Predictions of a model fitted to DFT for materials that may not exist (not simulated directly).

ML-r²SCAN+rVV10 with HSE06 band edges run on Ta (110)/YF3 (111) (β-YF3 structure) finished: barrier height Φ_Bn = 3.50 eV